ML estimates for possibly hypothetical materials (not calculations).

formula  space group  system  theory  result
YGaBRhO6  R32, no. 155  -  ML-r2SCAN, quasi-harmonic to first order  r²SCAN orientation-averaged coefficient of linear thermal expansion at 300 K 5.0 ppm/°C
MoW3Zn4O16  P1, no. 1  -  ML-r2SCAN meta-GGA  effective mass of holes 3.9 m₀
NiSrBN  P4/nmm, no. 129  neutral nitrogen vacancy (V_N), nitrogen chemical potential at its upper limit  ML-r2SCAN meta-GGA  energy of formation 3.14 eV
RuZnON (110)  Pmc2_1, no. 26  -  ML-r2SCAN meta-GGA  E_vac − EF 4.72 eV